Rough figures, taken from calculations and perturbed at random

When a single F atom replacing O directly beside Ga on the Hf sublattice in Hf0.5Zr0.5O2 in hafnia's polar orthorhombic form, with Hf and Zr in alternate (001) planes is calculated with approximate HSE06, the transition level above valence band (+1/0) is 0.34 eV.